ML estimates:

With ML-HSE06 with spin–orbit coupling, we obtain for Si0.5625Ge0.4375/AlAs0.3125P0.6875 on Ge(110) (remark: this method failed a lab check) a conduction band offset E<sub>c</sub>(AlAs<sub>0.3125</sub>P<sub>0.6875</sub>) − E<sub>c</sub>(Si<sub>0.5625</sub>Ge<sub>0.4375</sub>) of -0.01 eV. Calculations on the In<sub>0.375</sub>Al<sub>0.25</sub>Ga<sub>0.375</sub>As/Ga<sub>0.375</sub>In<sub>0.625</sub>As heterojunction on GaSb(001) with ML-HSE06 with spin–orbit coupling (remark: this method failed a lab check) yield a conduction band offset E<sub>c</sub>(In<sub>0.625</sub>Ga<sub>0.375</sub>As) − E<sub>c</sub>(In<sub>0.375</sub>Al<sub>0.25</sub>Ga<sub>0.375</sub>As) of -0.31 eV. Calculations on the Al<sub>0.875</sub>In<sub>0.125</sub>P/GaSb<sub>0.25</sub>As<sub>0.75</sub> heterojunction on GaAs(001) with ML-HSE06 with spin–orbit coupling (remark: this method failed a lab check) yield a conduction band offset E<sub>c</sub>(GaAs<sub>0.75</sub>Sb<sub>0.25</sub>) − E<sub>c</sub>(In<sub>0.125</sub>Al<sub>0.875</sub>P) of 0.25 eV. Calculations on the Al<sub>0.125</sub>In<sub>0.875</sub>P/Ga<sub>0.875</sub>In<sub>0.125</sub>Sb heterojunction on InAs(001) with ML-HSE06 with spin–orbit coupling (remark: this method failed a lab check) yield a conduction band offset E<sub>c</sub>(In<sub>0.125</sub>Ga<sub>0.875</sub>Sb) − E<sub>c</sub>(In<sub>0.875</sub>Al<sub>0.125</sub>P) of 0.27 eV.